Neural-network predictions for known or invented materials

Crystal & Space group & System & Theory & Migration barrier E$_{m}$ [eV] \\
\hline
Ni$_{20}$Al$_{21}$Mn$_{15}$Hf$_{2}$Y$_{5}$ & P4mm, tetragonal & Al$_{i}$ diffusion, path: the easiest & ML-r2SCAN on a learned potential's paths & 1.00 \\